According to ML-r2SCAN+U shifted to the HSE06 gap, Sb₂₃O₂₅ [P-1, No. 2] has a photon energy hν at the 1 per micron onset of direct absorption of 1.16 eV.
According to ML-r2SCAN shifted to the HSE06 gap+SOC, BiAl(SeO₃)₃ [P2₁2₁2₁, No. 19] has a photon energy hν at the 1 per micron onset of direct absorption of 4.46 eV.
According to ML-r2SCAN shifted to the HSE06 gap, CuHC2O3 [Cm] has a photon energy hν at the 1 per micron onset of direct absorption of 3.35 eV.
According to ML-r2SCAN+U shifted to the HSE06 gap, KGaUCl₆ [P-31c, No. 163] has a photon energy hν at the 1 per micron onset of direct absorption of 3.15 eV.
At the ML-r2SCAN+rVV10 shifted to the HSE06 gap level, MgAs₂Se₄ [C2/m, No. 12] shows a photon energy hν at the 1 per micron onset of direct absorption of 1.43 eV.
At the ML-r2SCAN+rVV10 shifted to the HSE06 gap level, YZnCuTe₃ [Pnma, No. 62] shows a photon energy hν at the 1 per micron onset of direct absorption of 1.60 eV.
At the ML-r2SCAN shifted to the HSE06 gap level, YGaO₃ [C2/c, No. 15] shows a photon energy hν at the 1 per micron onset of direct absorption of 5.30 eV.
According to ML-r2SCAN+rVV10 shifted to the HSE06 gap, Cs2Sr2Li6Te3Br24 [R-3] has a photon energy hν at the 1 per micron onset of direct absorption of 3.17 eV.
According to ML-r2SCAN+rVV10 shifted to the HSE06 gap, C₁₁H₁₀Cu₂I₂N₂Au [P-1, No. 2] has a photon energy hν at the 1 per micron onset of direct absorption of 2.59 eV.
At the ML-r2SCAN+U shifted to the HSE06 gap level, AgZnMnF₆ [C2/c, No. 15] shows a photon energy hν at the 1 per micron onset of direct absorption of 2.55 eV.
At the ML-r2SCAN+rVV10 shifted to the HSE06 gap level, CuH30C24I4N4 [Aea2] shows a photon energy hν at the 1 per micron onset of direct absorption of 3.17 eV.
According to ML-r2SCAN+rVV10 shifted to the HSE06 gap, Na₂NiBr₄ [Pbam, No. 55] has a photon energy hν at the 1 per micron onset of direct absorption of 3.80 eV.
According to ML-r2SCAN+rVV10 shifted to the HSE06 gap, CaSiAs₂ [C2/c, No. 15] has a photon energy hν at the 1 per micron onset of direct absorption of 1.99 eV.
At the ML-r2SCAN+rVV10 shifted to the HSE06 gap level, BaPu₂I₄Cl₄ [C2/c, No. 15] shows a photon energy hν at the 1 per micron onset of direct absorption of 3.18 eV.
According to ML-r2SCAN+rVV10 shifted to the HSE06 gap, B₂Se₅ [P-1, No. 2] has a photon energy hν at the 1 per micron onset of direct absorption of 2.34 eV.
At the ML-r2SCAN shifted to the HSE06 gap level, Ba₃Sr₆V₂O₁₄ [P6₃/mcm, No. 193] shows a photon energy hν at the 1 per micron onset of direct absorption of 3.58 eV.
At the ML-r2SCAN+U shifted to the HSE06 gap level, Ti₂Nb₂CrCdO₁₂ [P-1, No. 2] shows a photon energy hν at the 1 per micron onset of direct absorption of 2.36 eV.
At the ML-r2SCAN shifted to the HSE06 gap+SOC level, BiAlNb₂O₈ [P-3m1, No. 164] shows a photon energy hν at the 1 per micron onset of direct absorption of 4.29 eV.
According to ML-r2SCAN+rVV10 shifted to the HSE06 gap, CsMgAsCl6 [P312] has a photon energy hν at the 1 per micron onset of direct absorption of 4.64 eV.
According to ML-r2SCAN+U shifted to the HSE06 gap, TlMnFe₂(PO₄)₃ [R3m, No. 160] has a photon energy hν at the 1 per micron onset of direct absorption of 2.95 eV.
According to ML-r2SCAN+rVV10 shifted to the HSE06 gap, B6H5N3O3 [P21/c] has a photon energy hν at the 1 per micron onset of direct absorption of 6.11 eV.
At the ML-r2SCAN+rVV10 shifted to the HSE06 gap level, PbAg₂PuCl₈ [P-1, No. 2] shows a photon energy hν at the 1 per micron onset of direct absorption of 1.42 eV.
According to ML-r2SCAN+rVV10 shifted to the HSE06 gap, KRbTa2Br6Cl6 [P2] has a photon energy hν at the 1 per micron onset of direct absorption of 3.45 eV.
At the ML-r2SCAN shifted to the HSE06 gap level, ordered Ca₀.₅Ba₀.₅F₂ [C2/c, No. 15] shows a photon energy hν at the 1 per micron onset of direct absorption of 9.12 eV.